Output of a DFT surrogate for real and hypothetical materials.

[ML-r2SCAN meta-GGA] Ga3Pt4HfY2 [P-4m2]: bulk resistivity times mean free path along the axis where the product is largest = 49 ×10⁻¹⁶ Ω m²
[ML-r2SCAN meta-GGA] Mn3Cu [Pm-3n]: Young's modulus = 144 GPa
[ML-r2SCAN meta-GGA] Pd6Mo9Ga18La4 [C2/m]: ε2 at 0.5 eV excluding the intraband (Drude) term = 55
[ML-r2SCAN meta-GGA] Fe5Hf3Si2 [P4/mbm]: ρ·λ = 36 ×10⁻¹⁶ Ω m²
[ML-r2SCAN+rVV10] amorphous Al50B18La16Si16 oxide (remark: a learned potential made the glass): average cation coordination number = 4.6
[ML-r2SCAN+rVV10 with HSE06 band edges] cubic Ti3AlC(111) deposited on tetragonal OsAl2(101), coincidence cell 3 (remark: this method failed a lab check): φBp = 0.4 eV
[ML-r2SCAN meta-GGA] AuMnSr2N2 [Pmmm]: reflectance at a wavelength of 650 nm = 29 %
[ML-r2SCAN+rVV10] RuU3I3 [P21/m]: ρ·λ = 158 ×10⁻¹⁶ Ω m²